Estimated by a model fitted to DFT

Crystal  Space group  System  Functional  Remark  Result
monoclinic hafnium dioxide  #14  nearest-neighbor O_Hf–Cu_i pair  ML-estimated DFT-HSE06  -  binding energy for (O_Hf–Cu_i)^+ formed from O_Hf^0 + Cu_i^+ (positive means attraction) 1.59 eV
3C-carborundum  -  V_C-mediated Sn_C diffusion, -2 charge state  surrogate DFT-r2SCAN  -  migration barrier 5.08 eV
diamond cubic elemental silicon  #227  nearest-neighbor P_Si–Cu_i pair  ML-DFT-HSE06  shallow levels aren't counted  donor level (+/0) above Ev 0.74 eV
α-quartz silicon dioxide  -  interstitial gallium (Ga_i) diffusion, +1 charge state  surrogate DFT-r2SCAN  -  migration barrier 0.28 eV